Estimated by a model fitted to DFT

surrogate HSE06 predicts that the Li_Hf-Ta_Hf complex in HfO2 in Pca21 (remark: shallow levels aren't counted) has a +2/+1 ionization level above the VBM of 0.54 eV. ML-HSE06 predicts that the C_Se-Li_Zn complex in zinc-blende ZnSe in F-43m (remark: shallow levels aren't counted) has a ε(-2/-3) referenced to the valence band edge of 1.91 eV. ML-predicted HSE06 gives Ga on Si's site next to Mg on Si's site in zinc-blende SiGe (an ordered alloy) (remark: shallow levels aren't counted) a 0/-1 ionization level above the VBM of 0.11 eV. estimated HSE06 gives As on the Ga sublattice paired with a vacant Ga site at nearest-neighbour distance in zinc-blende GaAs in F-43m (remark: shallow levels aren't counted) a position of the +1/0 level above the VBM of 0.09 eV. ML-HSE06 predicts that Br on the P sublattice as a nearest neighbour of one S atom in place of a host P atom in zinc-blende GaP (remark: shallow levels aren't counted) has a ε(+3/+2) above the valence band maximum of 1.19 eV. ML-HSE06 predicts that one In atom in place of a host Sr atom with La occupying one Sr site as its nearest neighbour in tetragonal SrTiO3 in I4/mcm (remark: shallow levels aren't counted) has a ε(+2/+1) − E_V of 3.37 eV. ML-estimated HSE06 predicts that the P_C-Mn_i pair in diamond (remark: shallow levels aren't counted) has a E(0/-1) − E_VBM of 5.23 eV. estimated HSE06 predicts that the W_Zn-Zn_i pair in zinc-blende ZnTe (remark: shallow levels aren't counted) has a thermodynamic +3/+2 level above the valence band of 0.11 eV. surrogate HSE06 gives F on C's site next to S on Si's site in 4H-SiC (remark: shallow levels aren't counted) a E(0/-1) − E_VBM of 2.92 eV. ML-predicted HSE06 predicts that indium on the aluminum site next to substitutional zinc on the aluminum sublattice in α-Al2O3 (remark: shallow levels aren't counted) has a transition level above valence band (0/-1) of 1.07 eV. ML-predicted HSE06 gives C at an O site paired with a Cl_i interstitial in rutile SnO2 (remark: shallow levels aren't counted) a transition level above valence band (+5/+3) of 1.06 eV. estimated HSE06 gives a complex of K replacing a W atom and O substituting for S in 2H-WS2 (remark: shallow levels aren't counted) a +1/0 thermodynamic level (from VBM) of 0.1 eV. surrogate HSE06 predicts that Mg at a Zr site next to a N_i interstitial in monoclinic ZrO2 (remark: shallow levels aren't counted) has a transition level above valence band (-3/-4) of 4.14 eV. ML-HSE06 predicts that W at a site normally held by In in the first coordination shell of the S_O substitutional defect in bixbyite In2O3 in Ia-3 (remark: shallow levels aren't counted) has a ε(+7/+5) referenced to the valence band edge of 0.06 eV. ML-HSE06 gives As on O's site next to interstitial H in rutile TiO2 (remark: shallow levels aren't counted) an energy of the +6/+4 transition above the valence band top of 1.75 eV. surrogate HSE06 gives substitutional magnesium on the gallium sublattice paired with a chromium interstitial in wurtzite GaN in P63mc (remark: shallow levels aren't counted) a E(+1/0) − E_VBM of 2.25 eV.